Surrogate-model predictions (not first-principles results)

## monoclinic Hf4Au3Pt (Pm, monoclinic)
ML-r²SCAN results
predicted bandgap: 0.0 eV

## B1 MgO(100) with a ζ-Fe2N-type W2C(101) overlayer
ML-r²SCAN+rVV10 with HSE06 band edges results
remark: this method failed a lab check
n-type SBH: 2.7 eV

## MgGa3CuNi (Cmcm)
ML-r²SCAN results
formation enthalpy: -0.2 eV atom⁻¹

## R-3m PtTe(0001) on Pmc21 AlGaN2(010) [wurtzite (10-10)], fit 2
ML-r²SCAN+rVV10 with HSE06 band edges results
remark: this method failed a lab check
n-type SBH: 2.5 eV

## Zr3Nb6Sb8N4 (P4/n)
ML-r²SCAN results
formation enthalpy: -0.8 eV atom⁻¹

## orthorhombic Na2KMnF5 (Ima2, orthorhombic)
ML-r²SCAN+U results
remark: without LO-TO splitting
top zone-centre optical mode: 471 cm^-1

## tetragonal LaOBr(001)/trigonal ZrSe2(0001) stack
ML-r²SCAN+rVV10 results
remark: this method failed a lab check
work of separation W_sep: 0.2 J m⁻²

## monoclinic Ca4Rh2In5 (P2/m, monoclinic), (10-1) surface plane
ML-r²SCAN results
γ_surf: 0.7 J m⁻²